Estimates, from a fitted model

Columns: ML-estimated Debye θ [K]; ML-estimated highest optical phonon frequency [THz]; ML-estimated fusion temperature [K]; ML-estimated thermal conductivity [W/(m K)]
Rb₂CrSeO₆ 260 28 1100 1.61
BiAg₂ 162 4.0 810 21.9
Ta₄CoP 334 12 2300 6.9
RbAgCsS₃ 155 12 810 0.459
Sr2CuTe0.82W0.18O6 395 23 1700 2.52
SrYb 127 2.8 1000 21.1
Mn2Ge0.02Sb0.98 226 6.9 1200 4.64
iron dihydride 640 49 900 21.1